Machine-learning estimates, not calculations

I4/mcm ditantalum silicide (101) on Pm-3m AuZn (100) by surrogate r2SCAN+rVV10 → ideal work of separation 3.5 J m⁻²
P2$_1$/c Co$_2$Al$_9$ (001) on R-3m RbNdO$_2$ (0001) by surrogate r2SCAN+rVV10 (remark: this method failed a lab check: work of separation) → ideal work of separation 0.4 J m⁻²